Task: estimate the ML-r²SCAN result for AlGeTeSe glass (atomic ratio Al:Ge:Te:Se = 34:19:22:25) (remark: a learned potential made the glass).
Answer: static relative permittivity 13.7

Q: What does ML-r²SCAN give for Ti16.2Al15.4Hf4.3O64.1 glass (remark: a learned potential made the glass)?
A: The static relative permittivity is 17.8.

Q: What does ML-r²SCAN give for La15.1Sr14.7Zr5.7Hf5.3O59.3 glass (remark: a learned potential made the glass)?
A: The static relative permittivity is 20.0.

Q: What does ML-r²SCAN give for Al26.5Si7.7Hf6.5O41.5N17.8 glass (remark: a learned potential made the glass)?
A: The static relative permittivity is 10.5.

Task: estimate the ML-r²SCAN result for amorphous B62Y25Al8Si5 oxide (remark: a learned potential made the glass).
Answer: static relative permittivity 7.8

Task: estimate the ML-r²SCAN result for amorphous Sn60N31Mg9 oxide (remark: a learned potential made the glass).
Answer: static relative permittivity 12.6

Q: What does ML-r²SCAN give for amorphous In50La40Nb10 oxide (remark: a learned potential made the glass)?
A: The static relative permittivity is 21.1.

Task: estimate the ML-r²SCAN result for BCN:H glass (24 at.% B, 3 at.% C, 18 at.% N and 55 at.% H, density 1.897 g/cm³) (remark: a learned potential made the glass).
Answer: static relative permittivity 5.32

Q: What does ML-r²SCAN give for amorphous Fe oxynitride with 30% N (remark: a learned potential made the glass)?
A: The static relative permittivity is 16.8.

Task: estimate the ML-r²SCAN result for Al14.3Zr11.4Si5.7Ti4.3O64.3 glass (remark: a learned potential made the glass).
Answer: static relative permittivity 13.2

Q: What does ML-r²SCAN give for AlH glass (atomic ratio Al:H = 63:37, density 1.827 g/cm³) (remark: a learned potential made the glass)?
A: The static relative permittivity is 11.4.

Task: estimate the ML-r²SCAN result for Si15.9Al13.2Mg9.7O61.2 glass (remark: a learned potential made the glass).
Answer: static relative permittivity 6.70

Q: What does ML-r²SCAN give for La31.8Mg8.6Sr2.6O53.7N3.4 glass (remark: a learned potential made the glass)?
A: The static relative permittivity is 24.5.

Q: What does ML-r²SCAN give for amorphous Si66Mg24Y10 oxide (remark: a learned potential made the glass)?
A: The static relative permittivity is 6.49.

Task: estimate the ML-r²SCAN result for CuTeS glass (atomic ratio Cu:Te:S = 23:56:21) (remark: a learned potential made the glass).
Answer: static relative permittivity 27.1

Task: estimate the ML-r²SCAN result for Ti27.3Y5.3Pb2.5O65 glass (remark: a learned potential made the glass).
Answer: static relative permittivity 29.8